Estimated by a model fitted to DFT

Calculations on cubic HfRu(111)/tetragonal YB4(100) with surrogate r2SCAN+rVV10 yield a work of separation of 3.54 J/m².

Calculations on NiAl(110) on top of Bi2O3(−101) with surrogate r2SCAN+rVV10 (remark: this method failed a lab check: a work of adhesion's change between two substrates) yield a work of separation of 1.06 J/m².

Calculations on P63/mmc Ti3Al(20-21) on Fddd BaAu2P4(111) with surrogate r2SCAN+rVV10 (remark: this method failed a lab check: work of separation) yield a work of separation of 2.42 J/m².

With surrogate r2SCAN+rVV10, we obtain for rhombohedral AlF3(01-12)/K2NiF4-type Ba2ZrS4(001) a work of separation of 0.76 J/m².

Calculations on Pa-3 MgSe2(100) on Pnma BiF3(010) with surrogate r2SCAN+rVV10 yield a work of separation of 0.71 J/m².

Calculations on Pnnm InS(010) on R-3m NaErS2(10-11) with surrogate r2SCAN+rVV10 yield a work of separation of 0.78 J/m².

With surrogate r2SCAN+rVV10, we obtain for hexagonal ZrB2(0001)/β-Li3Sb(100) (remark: this method failed a lab check: work of separation) a work of separation of 1.8 J/m².

With surrogate r2SCAN+rVV10, we obtain for cubic SrTiO3(110)/rhombohedral RbLaO2(10-14) a work of separation of 0.61 J/m².

With surrogate r2SCAN+rVV10, we obtain for Fm-3m TaC(100) on I-4 Cu2ZnSnSe4(100) (remark: this method failed a lab check: work of separation) a work of separation of 0.91 J/m².

Calculations on orthorhombic NiGe(101)/face-centered cubic Pd(110) with surrogate r2SCAN+rVV10 yield a work of separation of 3.91 J/m².

Calculations on monoclinic Ti8Se3(001)/hexagonal ZrNi3(10-10) with surrogate r2SCAN+rVV10 yield a work of separation of 3.56 J/m².

Calculations on tetragonal TiAlN2(110) [rock salt (100)]/orthorhombic CuTe(001) with surrogate r2SCAN+rVV10 yield a work of separation of 0.69 J/m².

With surrogate r2SCAN+rVV10, we obtain for orthorhombic perovskite BaTiO3(100)/cubic Mg3NF3(100) a work of separation of 3.04 J/m².

With surrogate r2SCAN+rVV10, we obtain for monoclinic TiO(201)/bct In(101) a work of separation of 1.67 J/m².

With surrogate r2SCAN+rVV10, we obtain for cubic FeRh(111)/cubic FeNi3(111) a work of separation of 4.24 J/m².

With surrogate r2SCAN+rVV10, we obtain for Pnnm Zr2Se(100) on P21/m HfTe3(001) a work of separation of 1.07 J/m².

Calculations on orthorhombic Fe3Al2Si4(001)/cubic YZn(100) with surrogate r2SCAN+rVV10 yield a work of separation of 3.44 J/m².

Calculations on face-centered cubic Au(110)/orthorhombic VB(111) with surrogate r2SCAN+rVV10 yield a work of separation of 2.84 J/m².

Calculations on Ag(001) on top of polar orthorhombic hafnia-type ZrO2(210) with surrogate r2SCAN+rVV10 (remark: this method failed a lab check: a work of adhesion's change between two substrates) yield a work of separation of 0.85 J/m².

Calculations on D03 Fe3Si(111)/benitoite-type BaTiSi3O9(0001) with surrogate r2SCAN+rVV10 (remark: this method failed a lab check: work of separation) yield a work of separation of 1.77 J/m².

With surrogate r2SCAN+rVV10, we obtain for cubic YNiBi(100)/orthorhombic KO(010) a work of separation of 1.88 J/m².

With surrogate r2SCAN+rVV10, we obtain for orthorhombic Ca2SiO4(010)/trigonal GeO2(10-10) a work of separation of 2.58 J/m².

With surrogate r2SCAN+rVV10, we obtain for cubic MgAl2O4(100)/cubic CoAl2O4(100) a work of separation of 6.08 J/m².

With surrogate r2SCAN+rVV10, we obtain for anti-ThCr2Si2-type Gd2BiO2(101)/hexagonal MoP(10-11) a work of separation of 1.89 J/m².

Calculations on I4/mmm In(110) on Fm-3m PbSe(110) with surrogate r2SCAN+rVV10 (remark: this method failed a lab check: work of separation) yield a work of separation of 0.63 J/m².

Calculations on cubic LaPd3(111)/cubic TmAu(111) with surrogate r2SCAN+rVV10 yield a work of separation of 2.46 J/m².

Calculations on Sc(0001) on top of Nb2C(0001) with surrogate r2SCAN+rVV10 (remark: this method has passed no lab check, and failed one on pairs that react) yield a work of separation of 3.93 J/m².

Calculations on TiSi2(010) [Cmcm]/rhombohedral Ni3C(11-23) with surrogate r2SCAN+rVV10 yield a work of separation of 4.5 J/m².

Calculations on hexagonal Co(0001)/hexagonal PtSb(10-11) with surrogate r2SCAN+rVV10 yield a work of separation of 2.9 J/m².

With surrogate r2SCAN+rVV10, we obtain for B2 ThTe(110)/orthorhombic CoB(210) a work of separation of 2.87 J/m².

Calculations on pyroxene-type BiGaO3(001)/rhombohedral SnSb2Te4(0001) with surrogate r2SCAN+rVV10 yield a work of separation of 0.3 J/m².

With surrogate r2SCAN+rVV10, we obtain for Na(110) on top of LiTaO3(10−10) (remark: this method failed a lab check: a work of adhesion's change between two substrates) a work of separation of 0.77 J/m².